Source of all values: a machine-learned model estimating the named method's output, not calculations or measurements. Some random noise has been added.

For the amorphous Al2Mg2O5/Si(001) interface with F at an interstitial site (remark: an idealized interface; a learned potential made the glass), the ML-estimated r2SCAN bulk-to-interface segregation energy is -2.26 eV.
Here the pairwise binding energy for As occupying one Si site and In occupying one Ge site in adjacent positions in the SiGe lattice (remark: all defects neutral) is given by ML-estimated HSE06 as 1.7 eV.
With exchange and correlation described by ML-estimated HSE06, the pairing energy (isolated neutral defects minus neutral pair, positive if bound) for the nearest-neighbour pair of one O atom in an interstitial position and a single Re atom replacing Sc in Sc2O3 (Ia-3) is about 2.49 eV.
This section concerns a single Ti vacancy paired with a single Zr atom replacing Ti at nearest-neighbour distance in SrTiO3 (I4/mcm), whose binding energy (neutral pair relative to its separate neutral parts, positive if bound) in ML-estimated HSE06 is -0.42 eV.
For the relaxed separation work of Co(0001)/fluorite-type CaF2(111) with 3.9e14 N atoms per square centimetre between film and substrate (remark: not checked against measurements), ML-estimated r2SCAN yields 0.30 J/m².
According to ML-estimated HSE06, the binding energy (separated minus paired, all defects neutral) for the Se_O substitutional defect next to S on the O sublattice in wurtzite BeO equals -0.1 eV.
For Cu at an interstitial site at the junction of Cr and SiGe(001) (remark: an idealized interface), ML-estimated r2SCAN gives the segregation energy as -1.3 eV.
Entry for N occupying one Si site located at the Si(001)/PtGe2 (CaCl2 type) boundary (remark: an idealized interface): ML-estimated r2SCAN interfacial dopant segregation energy = -2.1 eV.
The entry for an interstitial Al atom sitting between the La (fcc) film and the Ge(001) surface (remark: an idealized interface) records the ML-estimated r2SCAN segregation energy per dopant atom as about -3.7 eV.
Method: ML-estimated r2SCAN; property: bulk-to-interface segregation energy; structure: the Hf2Cu/Si(110) interface with the S_Si substitutional defect (remark: an idealized interface); value: -3.24 eV.
With ML-estimated r2SCAN, the dopant segregation energy for the V3B2/Si(111) interface with the Na interstitial (remark: an idealized interface) is about -2.09 eV.
Density functional theory with ML-estimated HSE06 puts the pair binding energy (neutral charge states, negative if unbound) for Al at an interstitial site directly beside Li on the Si sublattice in Si at 4.94 eV.
Within the ML-estimated r2SCAN approximation, the interface segregation energy (lowest-energy interface site minus semiconductor bulk site) for amorphous Sc0.9Al0.1O1.5 on Si(001) with the N interstitial at the interface (remark: an idealized interface; a learned potential made the glass) takes the value -2.3 eV.
For a system consisting of In(101) in contact with tungsten carbide-type TaN(10-10) across an interface containing 6.5 atoms of N per square nanometre (remark: not checked against measurements), the ML-estimated r2SCAN interfacial work of separation is 0.7 J/m².
Evaluating the interfacial segregation energy for the Ag interstitial at the interface between YGe and Si(111) (remark: an idealized interface) with ML-estimated r2SCAN gives about -1.3 eV.
For an extra H atom between lattice sites added to a vacant site bordered by three S in substitutional positions in Ge, the interstitial trapping energy (energy before capture minus energy after, neutral charge states throughout) expected from ML-estimated HSE06 is 2.4 eV.
